Machine-learning estimates, not calculations

{"formula": "HfZrO4", "sg": "Pc", "case": "In substituting for Hf as a nearest neighbour of the Y_Zr substitutional defect, an ordered alloy", "xc": "ML-predicted HSE06", "equilibrium binding energy at the conduction band's bottom [eV]": -0.13}
{"formula": "wurtzite GaN", "case": "Ca on Ga's site next to Sc on Ga's site", "xc": "ML-HSE06", "charge-conserving binding energy for Ca_Ga(0) + Sc_Ga(0) → Ca_Ga–Sc_Ga(0) [eV]": 0.03}
{"formula": "3C-SiC", "case": "Be_C-Ti_C complex", "xc": "ML-HSE06", "charge-conserving binding energy for Be_C(-1) + Ti_C(0) → Be_C–Ti_C(-1) [eV]": 0.97}
{"formula": "α-quartz SiO2", "case": "P-on-O substitution and Fe on the Si sublattice side by side", "xc": "ML-estimated HSE06", "equilibrium binding energy at the valence band's top [eV]": 3.24}
{"formula": "β-Si3N4", "case": "C on N's site next to In on Si's site", "xc": "surrogate HSE06", "binding energy when E_F lies at mid-gap [eV]": -0.84}
{"formula": "baddeleyite-type HfO2", "case": "B_Hf-In_Hf pair", "xc": "ML-HSE06", "complex binding energy with E_F at the host's own trapped hole's level [eV]": 0.87}
{"formula": "α-Al2O3", "sg": "R-3c", "case": "Sc at an Al site paired with substitutional Ti on the Al sublattice", "xc": "ML-HSE06", "pair binding energy (Sc_Al(0) + Ti_Al(+1) → Sc_Al–Ti_Al(+1)) [eV]": 0.13}
{"formula": "silicon", "case": "nearest-neighbor pair of a Pd atom occupying a Si site and substitutional Ba on the Si sublattice", "xc": "estimated HSE06", "energy gain upon Ba_Si(+1) + Pd_Si(0) → Ba_Si–Pd_Si(+1) [eV]": 1.71}
{"formula": "monoclinic Ga2O3", "case": "complex of a Si_Ga substitution and a Mn_i interstitial", "xc": "ML-predicted HSE06", "Fermi-level-dependent binding energy at the conduction band's bottom [eV]": -0.02}